Predictions of a model fitted to DFT for known or invented materials.

Task: estimate the ML-r2SCAN result for TiGeO₄ (#14).
Answer: distance to the next valence band 0.490 eV

Task: estimate the ML-r2SCAN+rVV10 result for Al₃Te₄As₃Se₂ (#148).
Answer: distance to the next valence band 0.169 eV

Task: estimate the ML-r2SCAN+rVV10 result for AlAgLa₂Te₅ (#36).
Answer: distance to the next valence band 0.031 eV

Task: estimate the ML-r2SCAN+rVV10 result for Tl₂GeTe₂ (#72).
Answer: distance to the next valence band 0.197 eV

Task: estimate the ML-r2SCAN+rVV10 result for KNa3Al4S6 (C2/m).
Answer: distance to the next valence band 0.840 eV

Task: estimate the ML-r2SCAN result for PrMgH₅ (#20).
Answer: distance to the next valence band 0.706 eV

Task: estimate the ML-r2SCAN+rVV10 result for Ga₂LiRbCl₈ (#148).
Answer: distance to the next valence band 0.000 eV

Task: estimate the ML-r2SCAN+rVV10 result for Ho₂Se₂S (#76).
Answer: distance to the next valence band 0.004 eV

Q: What does ML-r2SCAN+rVV10 give for SnV2I6 (R3m)?
A: The distance to the next valence band is 0.048 eV.

Q: What does ML-r2SCAN+rVV10 give for C₁₃H₁₆BFO₂ (#15)?
A: The distance to the next valence band is 0.003 eV.

Q: What does ML-r2SCAN give for Al₂Ca₃N₄ (#148)?
A: The distance to the next valence band is 0.072 eV.

Q: What does ML-r2SCAN+rVV10 give for CaBaAsBr (#160)?
A: The distance to the next valence band is 0.002 eV.